All results below come from a machine-learned surrogate that estimates what the named method would give; none is a calculation or measurement. Some random noise has been added.

For a chromium substitutional paired with a zirconium interstitial in Si-I, estimated HSE06 hybrid DFT gives the association energy for neutral defects (isolated defects minus complex) as 2.1 eV.
Density functional theory with estimated HSE06 hybrid DFT puts the E_b (> 0 is attractive) for neutral pair from neutral constituents for a substitutional Br atom complexed with a substitutional S atom in Ge at about 2.1 eV.
Estimated HSE06 hybrid DFT E$_{b}$ for neutral defects (positive if bound) for a pair made of a Cl interstitial defect and a H interstitial defect in diamond-cubic Ge: 1.0 eV.
The estimated HSE06 hybrid DFT functional places the binding energy Eb (neutral pair from neutral constituents, isolated defects minus complex) for Na on Ge's site next to interstitial Mo in diamond-cubic Ge (Fd-3m) at about 2.0 eV.
The value we adopt for the estimated HSE06 hybrid DFT complex binding energy for neutral pair from neutral constituents (positive = bound) of a substitutional ruthenium impurity at the silicon site paired with a manganese interstitial defect in zincblende SiGe (F-43m, no. 216, an ordered alloy) is 1.6 eV.
With the estimated HSE06 hybrid DFT functional, the E_b for neutral defects (energy released on pairing) for a pair made of a chromium substitutional on germanium and a lithium substitutional on germanium in zinc-blende SiGe (F-43m, an ordered alloy) works out to 0.7 eV.
Note on Bi on Ge's site next to Zn on Ge's site in zinc-blende SiGe (F-43m, an ordered alloy): binding energy Eb (neutral pair from neutral constituents, isolated defects minus complex) with estimated HSE06 hybrid DFT is 1.6 eV.
Within the estimated HSE06 hybrid DFT approximation, the Eb (neutral defects, > 0 is attractive) for a Cr_Ge-Mo_Ge pair in Ge takes the value about 2.1 eV.
For Cu on Si's site next to interstitial Mn in zinc-blende SiGe (F-43m, an ordered alloy), estimated HSE06 hybrid DFT gives the association energy for neutral pair from neutral constituents (> 0 is attractive) as about 2.0 eV.
Note that the estimated HSE06 hybrid DFT binding energy (isolated defects minus complex) for neutral pair from neutral constituents for a niobium–titanium defect pair (Nb_i–Ti_Ge) in diamond-cubic Ge (Fd-3m, #227) is about 1.4 eV.
Method: estimated HSE06 hybrid DFT; property: capture energy (drop in energy on adding one neutral interstitial to the neutral cluster); structure: the defect in diamond cubic Si (Fd-3m) made by adding the N_i defect to the vacancy-dopant cluster Sb3V; value: about 1.06 eV.
When a silver–titanium defect pair (Ag_i–Ti_i) in Ge (germanium) is treated with estimated HSE06 hybrid DFT, the Eb (energy cost of separating the pair) for neutral pair from neutral constituents is about 0.7 eV.
The association energy (neutral defects, isolated defects minus complex) for a Sn–O defect pair (SnSi–OSi) in diamond cubic Si (Fd-3m, #227), according to estimated HSE06 hybrid DFT, is 0.8 eV.
According to estimated HSE06 hybrid DFT, the cumulative binding energy for the AlP3V cluster in germanium (remark: all defects neutral) equals about 5.0 eV.
